Machine-learning estimates, not calculations

Compound	Theory	Remark	Work of separation W<sub>sep</sub> [J/m²]
NaCl-type PaAs (100) grown on trigonal La<sub>2</sub>O<sub>2</sub>S (01-11)	surrogate r2SCAN+rVV10	this method failed a lab check: work of separation	1.51
tetragonal Sr<sub>4</sub>As<sub>2</sub>O (001) grown on tetragonal ZnSnP<sub>2</sub> (100)	surrogate r2SCAN+rVV10	-	0.88